Predictions of a model fitted to DFT (not calculations):

With ML-r2SCAN+rVV10, we obtain for Rb₂Sr₃IClF₆ (space group I4̄) a distance to the next valence band of 0.011 eV.